Surrogate-model predictions for known or invented materials (not simulated directly):

With ML-r2SCAN+rVV10, we obtain for amorphous Te68Ba32 oxide (remark: a learned potential made the glass) a density of 5.32 g/cm³. Calculations on amorphous Al$_{42.5}$O$_{44.8}$N$_{12.6}$ with ML-r2SCAN with HSE06's shift (remark: a learned potential made the glass; this method failed a lab check) yield a predicted Tauc gap of 4.69 eV. Calculations on amorphous Nd0.5Ge0.5O1.71N0.19 on InSb with ML-r2SCAN with hybrid band edges (remark: a learned potential made the glass; this method failed a lab check; 4f levels left out) yield an electron barrier of 2.60 eV. With ML-r2SCAN+rVV10, we obtain for the RuGa$_{2}$(111)/TmTl(100) interface, fit 3 (remark: this method failed a lab check) a work of separation of 3.29 J/m². Calculations on CdZnTe$_{2}$(110) with a VN overlayer with ML-r²SCAN yield an interface energy of 0.91 J/m². Calculations on CsCuVO$_{4}$ [Pna2$_{1}$, #33] with ML-r2SCAN+U and HSE06 yield a static permittivity of 7.8. With ML-r2SCAN, from the Fermi surface, we obtain for BaMn$_{4}$N$_{3}$ [P4/mmm, #123] a mean plasma frequency of 2.29 eV. Calculations on CrHfVS$_{4}$ (20$\bar{1}$) [Cm, #8] with ML-RPBE yield an adsorption energy of H by RPBE of 0.37 eV. Calculations on the SiC$_{2}$N$_{4}$(100)/rhombohedral LaAlO$_{3}$(10$\bar{1}$4) interface with ML-r2SCAN+rVV10 (remark: this method failed a lab check) yield a work of separation of 1.71 J/m². Calculations on Rh$_{3}$W on an a-HfO$_{2}$ substrate with ML-r²SCAN (remark: a learned potential made the glass) yield a unrelaxed work of separation of 1.81 J/m². Calculations on Ta2Ir3Ga [P3] with ML-r²SCAN yield a plasma frequency of 2.26 eV. With ML-r2SCAN with HSE06 band edges, we obtain for a Hf-on-Sb antisite defect ($\mathrm{Hf_{Sb}}$) in LiHf$_{4}$Cu$_{3}$Sb$_{4}$S$_{12}$ [P$\bar{1}$, #2] (remark: further charges may be stable) a transition level above valence band (0/-1) of 1.16 eV. Calculations on V$_{8}$ZnCu$_{3}$ (111) [P4/mmm, #123] with ML-r²SCAN yield a surface energy of 2.36 J/m2. With ML-r2SCAN+rVV10, we obtain for NaLu$_{2}$CuSe$_{4}$ [R3m, #160] a hole mass of 0.70 m_e. Calculations on BaSm$_{2}$O$_{4}$ [Pnma, #62] with ML-r²SCAN yield a mean lattice thermal conductivity with one isotope of each element at 300 K by the Boltzmann equation in r2SCAN of 4.0 W/(m K). With ML-r²SCAN, we obtain for KBa3RhO6 [R-3c] an electronic permittivity by r2SCAN of 5.91.